formula & symmetry & case & functional & remark & result \\
\hline
Cs4As3PN8 & P21/c & - & ML-r2SCAN+rVV10 & - & hole mass 4.1 m_e \\
La2AgSbP6Ir8Se2 & P-4m2, no. 115 & - & ML-DFT (r2SCAN) & - & estimated energy gap 0.00 eV \\
P6422 TaSi2(10-10) on P-3m1 CaMg2Sb2(0001) & - & - & ML-r2SCAN+rVV10 with HSE06 band edges & this method failed a lab check & barrier height ΦBn 0.64 eV \\
ordered ZnTe0.5S0.5 (001) & P4_12_12, no. 92 & from the bulk band edges & ML-hybrid DFT (HSE06) & - & ionisation energy 5.81 eV \\
Ag3Sb & P-3, no. 147 & - & ML-DFT (r2SCAN) & - & estimated energy gap 0.00 eV \\
Ra3SnS4 & P4, no. 75 & - & ML-DFT (r2SCAN) & - & bulk modulus 33.8 GPa \\
LiAgGa2O4 & P-3m1, no. 164 & - & ML-DFT (r2SCAN) & - & shear modulus μ 57 GPa \\
Ta2C(10-10) [P-3m1]/Cu3TaTe4(100) [P-43m] contact & - & - & ML-r2SCAN+rVV10 with HSE06 band edges & this method failed a lab check & barrier height ΦBn 0.72 eV \\